Surrogate-model predictions

crystal  theory  remark  interfacial work of separation [J/m^2]
RuO2(110)/CuBSe2(101) interface  surrogate r²SCAN+rVV10  this method failed a lab check: work of separation  0.96
SrMg2N2(0001)/RbHoSe2(0001) interface  surrogate r²SCAN+rVV10  -  0.2
CoB(210)/FePt(001) interface  surrogate r²SCAN+rVV10  -  4.53
Fm-3m Co2FeSi(111) on I4/mmm Na2HgO2(001)  surrogate r²SCAN+rVV10  this method failed a lab check: work of separation  1.05
Ni3N(10-11)/K2PtS2(011) interface  surrogate r²SCAN+rVV10  this method failed a lab check: work of separation  1.29
WB(001)/PtS(101) interface  surrogate r²SCAN+rVV10  this method failed a lab check: work of separation  1.96
ZnSe(111)A/SrZn2P2(0001) interface  surrogate r²SCAN+rVV10  -  0.88
Cmcm TaB(001) on P42/mnm IrO2(100)  surrogate r²SCAN+rVV10  -  4.91
BaPdS2(110)/Li3N(11-20) interface  surrogate r²SCAN+rVV10  -  1.2
tetragonal MoO2(001)/In(110) interface  surrogate r²SCAN+rVV10  -  1.21
NiSb2(010)/Ru7B3(10-10) interface  surrogate r²SCAN+rVV10  -  2.54
NiAl(110)/Bi2Ir2O7(110) interface  surrogate r²SCAN+rVV10  -  2.92